Estimated by a model fitted to DFT

We ran estimated HSE06 on a Sn-on-Si substitution next to the H interstitial in beta-Si<sub>3</sub>N<sub>4</sub> (remark: shallow levels aren't counted) and found that its transition level above valence band (+1/-1) is 2.87 eV. We ran surrogate HSE06 on B on Mg's site next to interstitial Cu in MgO (space group Fm-3m) and found that its binding energy (positive if they attract) (B_Mg(+1) + Cu_i(+3) → B_Mg–Cu_i(+4)) is 0.3 eV.